Machine-learning estimates, not calculations

ML-predicted HSE gives interstitial K next to interstitial Ni in HfO2 [Pca21] a binding energy for EF at midgap (energy cost of separating the pair) of -0.07 eV.

ML-predicted HSE gives Mg on C's site next to P on C's site in 4H-SiC [P63mc] a binding energy for Mg_C^{2+} + P_C^{+} → (Mg_C–P_C)^{3+} (energy cost of separating the pair) of -0.44 eV.

surrogate HSE gives the Zn–Na complex (Zn_Si–Na_i) in alpha-quartz silica [P3221] a binding energy for Zn_Si^{-} + Na_i^{+} → (Zn_Si–Na_i)^{0} (energy cost of separating the pair) of 1.64 eV.

ML-estimated HSE predicts that the Pd–C complex (Pd_Si–C_i) in silicon (Si) has a binding energy for EF at the VBM (energy cost of separating the pair) of 1.04 eV.

estimated HSE predicts that As on N's site next to a vacancy of Si in β-Si3N4 [P63/m] has a binding energy for As_N^{0} + Va_Si^{0} → (As_N–Va_Si)^{0} (energy cost of separating the pair) of 6.5 eV.

estimated HSE predicts that the Mg–vacancy complex (Mg_Cd–Va_Cd) in cadmium telluride (CdTe) has a binding energy for EF at the VBM (energy cost of separating the pair) of 0.17 eV.

ML-predicted HSE gives S on N's site next to Y on B's site in h-BN [P63/mmc] a binding energy for EF at the CBM (energy cost of separating the pair) of 1.73 eV.

estimated HSE gives the Na–Y complex (Na_Ga–Y_Ga) in gallium nitride (GaN) a binding energy for Na_Ga^{-} + Y_Ga^{0} → (Na_Ga–Y_Ga)^{-} (energy cost of separating the pair) of 0.07 eV.

ML-predicted HSE predicts that C on Zr's site next to Sr on Zr's site in monoclinic ZrO2 [P21/c] has a binding energy for C_Zr^{2-} + Sr_Zr^{2-} → (C_Zr–Sr_Zr)^{4-} (energy cost of separating the pair) of 0.09 eV.

estimated HSE gives the Nb–Cu complex (Nb_Al–Cu_i) in corundum (alumina) a binding energy for EF at the VBM (energy cost of separating the pair) of -1.86 eV.

ML-predicted HSE predicts that the As–Li complex (As_N–Li_Al) in aluminum nitride (AlN) has a binding energy for As_N^{2+} + Li_Al^{0} → (As_N–Li_Al)^{2+} (energy cost of separating the pair) of 4.7 eV.

ML-predicted HSE predicts that the Ba–Zn complex (Ba_Ga–Zn_Ga) in gallium arsenide (GaAs) has a binding energy for Ba_Ga^{0} + Zn_Ga^{-} → (Ba_Ga–Zn_Ga)^{-} (energy cost of separating the pair) of 0.2 eV.

surrogate HSE gives the O–Sn complex (O_S–Sn_Mo) in molybdenite (molybdenum disulfide) [P63/mmc] a binding energy for O_S^{0} + Sn_Mo^{0} → (O_S–Sn_Mo)^{0} (energy cost of separating the pair) of 0.25 eV.

ML-predicted HSE gives Na on Hf's site next to Ta on Zr's site in HfZrO4 [Pc] (an ordered alloy) a binding energy for Na_Hf^{3-} + Ta_Zr^{0} → (Na_Hf–Ta_Zr)^{3-} (energy cost of separating the pair) of 0.18 eV.

ML-estimated HSE predicts that the Ge–H complex (Ge_i–H_i) in germanium (Ge) has a binding energy for EF at midgap (energy cost of separating the pair) of 1.85 eV.

estimated HSE gives Ni on Hf's site next to interstitial Cu in HfSiO4 [I41/amd] a binding energy for neutral pair from neutral constituents (energy cost of separating the pair) of 7.83 eV.